Surrogate-model predictions (not first-principles results).

We ran ML-r2SCAN+rVV10 with HSE06 band edges on cubic La2Hf2O7 (110) on orthorhombic LaYO3 (001) and found that its barrier height for holes going from La2Hf2O7 to LaYO3 is -0.34 eV. When I41/a BaMoO4(101) on Fm-3m Rb2PbCl6(111) is calculated with ML-r2SCAN+rVV10 with HSE06 band edges, the barrier height for holes going from BaMoO4 to Rb2PbCl6 is 0.66 eV.